Machine-learning estimates, not calculations

## NaCl-type NdN (100) on top of rhombohedral RbDyO2 (0001)
ML-predicted r²SCAN+rVV10 results
work per unit area to separate the interface into two free surfaces: 0.2 J/m^2

## face-centered cubic Al (110) on top of D8m W5Si3 (110)
ML-predicted r²SCAN+rVV10 results
work per unit area to separate the interface into two free surfaces: 3.3 J/m^2

## P21/m Pt6Si5(001) on Pnma SrV2O6(100)
ML-predicted r²SCAN+rVV10 results
remark: this method failed a lab check: work of separation
work per unit area to separate the interface into two free surfaces: 1 J/m^2

## zircon-type HfSiO4 (100) on top of cubic K2PtCl6 (111)
ML-predicted r²SCAN+rVV10 results
work per unit area to separate the interface into two free surfaces: 0.6 J/m^2

## marcasite-type NiSb2 (110) on top of rhombohedral Ni3C (01-12)
ML-predicted r²SCAN+rVV10 results
work per unit area to separate the interface into two free surfaces: 3.1 J/m^2

## orthorhombic MoGe2 (001) on top of orthorhombic RuB2 (110)
ML-predicted r²SCAN+rVV10 results
work per unit area to separate the interface into two free surfaces: 3.2 J/m^2

## Fe (110) on a ruthenium diboride-type OsB2 (210) substrate
ML-predicted r²SCAN+rVV10 results
remark: this method has passed no lab check, and failed one on pairs that react
reversible work per unit area to separate the interface into two free surfaces: 3.8 J/m^2

## L12 ScRh3 (100) on top of cubic NdSe (100)
ML-predicted r²SCAN+rVV10 results
work per unit area to separate the interface into two free surfaces: 2.9 J/m^2